Estimates, from a fitted model

entry: V2.01Mn0.99Si (Pm-3n) | ML-estimated in-plane lattice constant | 5.941 Å

entry: Pr0.855Gd0.045Fe4Sb12 | ML-estimated lattice thermal conductivity κ_L | 2.6 W/mK

entry: LiCaBi | ML-estimated thermal conductivity λ | 0.023 W/(cm K)

entry: Ba2AlFeAsO3 (P4/nmm) | ML-estimated lattice constant c | 19.42 Å

entry: Cd3Ge2Se6 (P-31c) | ML-estimated thermal conductivity λ | 0.078 W/(cm K)

entry: Li3SbO3 | ML-estimated bulk modulus | 43.6 GPa

entry: Zn2Ge | ML-estimated thermal conductivity λ | 0.38 W/(cm K)

entry: K2GaFe5H8O14 | ML-estimated atomic volume | 9.81 Å^3